ML-r²SCAN predicts that rhombohedral AuNbN2 (space group R-3m, No. 166) has an ε_∞ of 16. ML-r2SCAN and r2SCAN+rVV10 gives orthorhombic Cs2PdSe2 (space group Immm, No. 71) an ε_∞ of 5.9. ML-r2SCAN+U and HSE06 predicts that orthorhombic MgV4Cr3F29 (space group P212121, No. 19) has an ε_∞ of 2.5. ML-PBE0 predicts that orthorhombic HgTiO3 (space group Pnma, No. 62) has an ε_∞ of 6.6. ML-r²SCAN gives Cs2PaSe3 (space group Cmcm) an ε_elec from r2SCAN of 4.6. ML-PBEsol+U gives monoclinic Cr2(PO4)Br (space group P21/c, No. 14) an ε_∞ of 3.9. ML-HSE predicts that triclinic C2H6N2S (space group P-1, No. 2) has an ε_∞ of 2.8. ML-r²SCAN gives orthorhombic Ga4B4P7N (space group Cccm, No. 66) an ε_elec from r2SCAN of 10.